Task: estimate the ML-r2SCAN result for the (110) surface plane of Cl₄LiLu [Pbcn, no. 60].
Answer: surface energy σ 0.21 J/m²

Task: estimate the ML-r2SCAN result for Pt₂Sc₅W [I4/mmm, no. 139].
Answer: formation enthalpy -0.60 eV/atom

Q: What does ML-r2SCAN give for a-Si₁₈.₉Mg₁₀.₉Ti₇.₉O₅₇.₉N₄.₄ (remark: a learned potential made the glass)?
A: The formation energy is -2.82 eV/atom.

Q: What does ML-r2SCAN give for a largely disordered RuSr gate on ZrO₂ (remark: a learned potential made the glass; this method failed a lab check)?
A: The effective work function is 3.50 eV.

Task: estimate the ML-r²SCAN+rVV10 result for BaIn₂Pd₂ [P-3m1, no. 164].
Answer: shear modulus G 19.9 GPa

Q: What does ML-r2SCAN give for a-Ga₃₄Al₆O₆₀ (remark: a learned potential made the glass)?
A: The static dielectric constant is 10.8.

Q: What does ML-r2SCAN give for CaP₂RhRu [I-4m2, no. 119]?
A: The incompressibility is 123 GPa.

Task: estimate the ML-HSE06 result for Mg₂O₈W₃ [P2₁3, no. 198].
Answer: predicted bandgap 2.50 eV

Task: estimate the ML model of a learned potential result for a-La₂₅.₈Si₁₅.₁O₃₉.₆N₁₉.₅.
Answer: density 5.29 g cm⁻³

Task: estimate the ML-r2SCAN result for CuRh₂Zn [C2/m, no. 12].
Answer: incompressibility 202 GPa

Task: estimate the ML-r2SCAN result for the (100) surface of ZnY2SnN4 [Cmc21].
Answer: surface energy σ 1.35 J/m²

Q: What does ML-r2SCAN give for the (0001) surface plane of Bi₅Ca₅Nb₅O₃₀Sr₂Zn₃ [P3, no. 143]?
A: The ionization energy is 5.03 eV.

Q: What does ML-r²SCAN+rVV10 with HSE06 band edges give for the 1L MoS₂/PdTe₂ interface (remark: this method failed a lab check)?
A: The electron barrier height is 0.65 eV.

Task: estimate the ML-r²SCAN with hybrid band edges result for the Ta₀.₈Zn₀.₂O₂.₂/GaN insulator-semiconductor interface (remark: a learned potential made the glass; this method failed a lab check).
Answer: conduction band discontinuity (insulator relative to the semiconductor) 1.40 eV

Task: estimate the ML-r²SCAN with hybrid band edges result for amorphous N2Sr2O5 on GaN (remark: a learned potential made the glass; this method failed a lab check).
Answer: conduction band discontinuity (insulator relative to the semiconductor) 1.57 eV

Q: What does ML-r2SCAN give for NbAg3Po4 [P-43m]?
A: The effective mass of a hole (m*h) is 0.46 m_0.

Q: What does ML-r²SCAN with HSE06 band edges give for Sr vacancy in SrP3 [C2/m] (in the growth that favours it most) (remark: further charges may be stable)?
A: The formation energy ΔEf with the Fermi level at the center of the bandgap is 1.46 eV.

Q: What does ML-r2SCAN give for Ca5AgSn4Au18 [P4/mmm]?
A: The formation enthalpy is -0.44 eV/atom.

Task: estimate the ML-r²SCAN+rVV10 result for a film of rutile-type RuO₂(110) on orthorhombic InGaN₂(010) [wurtzite (10-10)] (remark: this method failed a lab check).
Answer: work of separation W_sep 1.53 J/m²

Q: What does ML-r2SCAN give for hydrogen in molybdenum at 850 K?
A: The free energy change per solute atom on segregation from the bulk to grain boundaries is -0.80 eV.

Task: estimate the ML-r²SCAN, with HSE06's ε∞ result for CGeNiO₆Ti [Ia-3, no. 206].
Answer: εs 25.1

Q: What does ML-HSE06 give for interstitial O in Si(SeO3)2 [P21/c] (remark: further charges may be stable)?
A: The donor level (+/0) above Ev is 0.77 eV.

Task: estimate the ML-r2SCAN result for the (10-10) surface plane of GaPtTi [P6₃/mmc, no. 194].
Answer: E_vac − EF 4.83 eV

Task: estimate the ML-r2SCAN result for amorphous SiO2/HfO2 with an oxide layer of 50% In and 50% Ra (remark: a learned potential made the glass; this method failed a lab check; the HfO2 is largely crystalline).
Answer: Vt shift -0.832 V